Estimates, from a fitted model

# ML-estimated Poisson's ratio ν; ML-estimated thermal conductivity [W/(m K)]; ML-estimated Debye temperature [K]; ML-estimated Hill shear modulus [gigapascals]; ML-estimated incompressibility [gigapascals]
MnSiPd2 = 0.38 23 263 39.3 152
GaTi4N3 = 0.22 8 699 127 222
P6/mmm CeGaNi4 = 0.32 12 340 56 138
WTeV = 0.28 7.2 219 38.8 75
Cs4Hf3O16 = 0.30 1.3 236 18.9 42.7
BSb3Cl12 = 0.27 0.56 150 5.5 10.5
Al4MnZr = 0.20 6.0 520 83 121
C4NNb3Ti2 = 0.21 31 777 201 279
Al2SrSc2O7 = 0.26 3.4 652 94 163
HfTiBO = 0.23 27 500 131 213
SrSH4O6 = 0.34 1.0 344 15.2 40.8
MoVSc = 0.35 18 298 39.6 128
PtRbCs2Br5 = 0.28 0.44 112 6.0 11.8
Ti0.4Sc0.6C0.98 = 0.21 23 773 129 183
TlGd5Ge4Se16 = 0.28 0.76 200 20.1 42.6
Mo4ZrC5 = 0.25 27 688 181 309